# Estimates from a network trained on simulations for possibly hypothetical materials

1. LiGdCl4 (space group I41/a), (001) surface, from the bulk band edges: ML-r2SCAN meta-GGA ionization potential (IP) 8.2 eV
2. (1 0 1)-oriented Y$_2$Mn$_2$O$_3$Se$_2$ surface (space group I4/mmm, tetragonal), from the bulk band edges: ML-r2SCAN meta-GGA ionization potential (IP) 3.6 eV